Estimates, from a fitted model

# ML-estimated modulus of compression [GPa]; ML-estimated highest Γ-point phonon frequency [meV]; ML-estimated Debye temperature [K]
O₃PrZn: 158, 78, 401
HO₂V: 131, 230, 592
Cd₀.₃₃Fe₂.₆₇O₄ (#227): 178, 84, 507
NaCu₀.₅Fe₀.₅As: 41.0, 34, 249
Cr₁.₈₉Ir₀.₁₅Se₃: 67, 36, 276
In₈Ni₅: 103, 26, 292
Sm3Fe5O12: 157, 89, 500
Al₂Sn₂Y: 66, 38, 271
CoSc₂Se₄ (#62): 67, 35, 269
BiOSeZn: 68, 56, 213
Cu₁.₇₆Ni₀.₂₄O (#224): 120, 77, 199
H₄LaRb: 22.0, 160, 248
Ce₀.₉₆Ti₀.₀₄O₂: 206, 63, 455
Ag₂B₂CCe: 121, 130, 332
Ba₂Bi₂Ca: 26.6, 19, 154
Ca2Ga7Ni: 68, 31, 312
Al₀.₂₂₂₅Ir₀.₆₆₇₅B₂: 264, 120, 524
NiSZr: 140, 43, 398
Ho₂S₅: 70, 55, 289
Mn₂.₄₃Fe₀.₀₉₄Co₀.₃₇₆Ca₀.₁₂Al₁.₉₈Si₃O₁₂: 178, 120, 724
CaF₆Ir: 12.4, 80, 208
Cu₀.₁Na₂.₉O₄ (#227): 38.2, 100, 396
Fe₃O₇Si₂: 135, 120, 527
AgNa₂S₄Sb: 25.9, 46, 202
B₂HfTe₅: 25.8, 77, 176
C₂MgO₆Rb₂ (#166): 51, 170, 358
CuHZn2O3: 96, 220, 344
Al₀.₈Fe₁.₅₈Co₄.₇₄W₀.₈₈: 212, 41, 434
GeSe₈W₆: 55, 39, 185
CuO₄Sr: 65, 110, 335
AgC₂K₂O₆ (#166): 33.9, 180, 274
Ir₈P₅Tl: 233, 58, 281